Predictions of a model fitted to DFT for materials that may not exist

With ML-r2SCAN+rVV10, we obtain for orthorhombic CaTi2O4(001) with a tetragonal CrO2(110) overlayer (remark: this method failed a lab check) a work of separation W_sep of 3.28 J m-2.

With ML-r2SCAN+rVV10, we obtain for P-3m1 Sc2C(0001) on C2/m Y2Ge2O7(110) (remark: this method failed a lab check) a work of separation W_sep of 2.37 J m-2.

With ML-r2SCAN+rVV10, we obtain for wolframite-type NiWO4(010) with a tetragonal Ni3P(101) overlayer (remark: this method failed a lab check) a work of separation W_sep of 1.30 J m-2.

With ML-r2SCAN+rVV10, we obtain for cubic Fe(110) with a cubic CoGa(110) overlayer (remark: this method failed a lab check) a work of separation W_sep of 4.52 J m-2.